Surrogate-model predictions

| Crystal | Symmetry | Case | Method | Result |
|---|---|---|---|---|
| SiC | - | Ca_i(+2), 3C | ML-predicted HSE06 | migration barrier 2.29 eV |
| GaSb | - | Mn(Ga) diffusing via V(Ga), q = +2, zinc-blende | surrogate r2SCAN | energy barrier for diffusion (excluding formation) 1.58 eV |
| zinc-blende BAs | - | Mn interstitial in the +1 charge state | ML-HSE06 | hopping barrier for long-range diffusion 1.34 eV |
| Al2O3 | C2/m | W(Al) diffusing via V(Al) in charge state 0, θ-phase | ML-r2SCAN | long-range migration barrier 3 eV |